All results below come from a machine-learned surrogate that estimates what the named method would give; none is a calculation or measurement. Some random noise has been added.

Modelling an extra Ag atom between lattice sites at the boundary between SiGe (001) and a film of TaSn$_2$ (remark: an idealized interface) with surrogate r²SCAN, one finds that the dopant segregation energy is -2.1 eV.
Modelling one Sn atom in place of a host Ge atom at the interface of Ge (001) with an overlayer of YSi (remark: an idealized interface) with surrogate r²SCAN, one finds that the segregation energy (best interface site versus semiconductor bulk, negative values favour pile-up) is -0.4 eV.
The entry for an extra Fe atom between lattice sites at an interface site in the LaCu$_2$/Si (001) stack (remark: an idealized interface) records the surrogate r²SCAN interfacial segregation energy as -1.77 eV.
In surrogate r²SCAN, the segregation energy (energy change on moving the dopant from inside the semiconductor to its most stable interface site) associated with the ZrGe/Si (111) interface with substitutional Be (remark: an idealized interface) is -2.8 eV.
Result for P on the Si sublattice placed at the WGe$_2$ (MoSi2 type)-on-Si (001) interface (remark: an idealized interface), surrogate r²SCAN level, best-site segregation energy (interface minus semiconductor interior): -0.5 eV.
With the surrogate r²SCAN functional, the best-site segregation energy for an interstitial Mn atom in the interfacial region of HfRh$_3$/Si (110) (remark: an idealized interface) works out to -3.1 eV.
As for the a-Lu$_{0.8}$Ti$_{0.2}$O$_{1.6}$/Si (001) heterointerface hosting an interstitial Cl atom (remark: an idealized interface; a learned potential made the glass), the interfacial segregation energy (energy at the preferred interface site, taking the semiconductor interior as zero) with surrogate r²SCAN comes out at -3.57 eV.
Turning to substitutional Al on the Si site at the junction of MoNi$_3$ (relaxed from COD 1522820) and Si (110) (remark: an idealized interface), the surrogate r²SCAN dopant segregation energy amounts to -1.26 eV.
The surrogate r²SCAN interfacial segregation energy (energy at the preferred interface site, taking the semiconductor interior as zero) for the Ag_i defect placed at the FeB$_4$-on-Si (110) interface (remark: an idealized interface) is -1.3 eV.
The surrogate r²SCAN functional places the best-site segregation energy (interface minus semiconductor interior) for the RhSb/Si (001) interface with interstitial B (remark: an idealized interface) at about -3.0 eV.
Surrogate r²SCAN | Pt$_5$Ga$_3$ (relaxed from COD 1523253) on SiGe (110) with Ga substituting for Si at the interface (remark: an idealized interface) | segregation energy (energy change on moving the dopant from inside the semiconductor to its most stable interface site) | about -0.3 eV
Going by surrogate r²SCAN, the segregation energy for interstitial Cl at the buried interface of Zr$_2$Cu-covered Si (111) (remark: an idealized interface) should be about -2.59 eV.
The surrogate r²SCAN interfacial segregation energy for one As atom in place of a host Si atom at the boundary between SiGe (001) and a film of ErSi (CrB type) (remark: an idealized interface) is -2.09 eV.
With surrogate r²SCAN, the segregation energy for one Te atom in place of a host Si atom at the interface that Si (110) forms with FeCo$_2$Si (remark: an idealized interface) is -1.9 eV.
For an interface between Pt$_2$Ge (Fe2P type) and Ge (111) containing Mn at an interstitial site (remark: an idealized interface), surrogate r²SCAN gives the best-site segregation energy as -2.1 eV.
In the surrogate r²SCAN description of a single Pt interstitial at the interface between a-Dy$_2$O$_3$ and SiGe (001) (remark: an idealized interface; a learned potential made the glass), the interface segregation energy (referenced to the dopant inside the semiconductor, negative if the best interface site attracts it) is -1.5 eV.
